Estimates, from a fitted model

Table. ML-estimated specific electrical resistance [μΩ cm].
ErPdGa₃ | 45.4
Tb₃Ni₄B₄As₃ | 75
HfZrInC | 26.1
PrB₂Ir₂C | 64
YbSnIr₂ | 37.4
CaRu₂As₂ | 41.2
DyNi₂B₂ | 38.9
LuBiSn | 55